Estimated by a model fitted to DFT

With ML-predicted HSE06, we obtain for a complex of substitutional Ba on the Ge sublattice and C on the O site in rutile GeO2 a complex binding energy with E_F at mid-gap of 4.23 eV.
Calculations on a complex of an interstitial C atom and Nb at a site normally held by B at nearest-neighbour separation in h-BN in P63/mmc with ML-estimated HSE06 yield a fixed-charge binding energy for Nb_B(0) + C_i(-1) → Nb_B–C_i(-1) of 3.22 eV.